Machine-learning estimates, not calculations

{"formula": "cubic PbTe(100)/rhombohedral CdCl₂(0001) stack", "xc": "ML-predicted r²SCAN+rVV10", "work of separation W_sep [J m⁻²]": 0.2}
{"formula": "K(110)/V-ended SrVO₃(001) (cubic perovskite structure) interface", "xc": "ML-predicted r²SCAN+rVV10", "remark": "this method has passed no lab check, and failed one on pairs that react", "work of separation W_sep [J m⁻²]": 1.2}
{"formula": "P4mm BaTiO3(100) on R-3m KHoS2(0001)", "xc": "ML-predicted r²SCAN+rVV10", "work of separation W_sep [J m⁻²]": 0.6}
{"formula": "tetragonal Mo₂N(100)/orthorhombic Cs₂Se₃(010) stack", "xc": "ML-predicted r²SCAN+rVV10", "remark": "this method failed a lab check: work of separation", "work of separation W_sep [J m⁻²]": 1.3}